Machine-learning estimates, not calculations

Within ML-predicted HSE06, the nearest-neighbour configuration of P substituting for C and a single Mn interstitial in 4H-SiC (remark: shallow levels aren't counted) is found to have a ε(+2/+1) above the valence band maximum of 1.62 eV.
Chlorine in place of one carbon atom next to phosphorus in place of one carbon atom in diamond (C) was studied in ML-HSE06 (remark: shallow levels aren't counted), where its -1/-2 level relative to the VBM equals 4.74 eV.
Within ML-estimated HSE06, the C_i defect with a single Si atom replacing Hf as its nearest neighbour in baddeleyite-type HfO2 (remark: shallow levels aren't counted) is found to have a transition level above valence band (-3/-4) of 5.53 eV.
Within ML-estimated HSE06, the Na_Ga-N_i complex in wurtzite GaN (remark: shallow levels aren't counted) is found to have a 0/-1 charge-state transition energy above the VBM of 1.48 eV.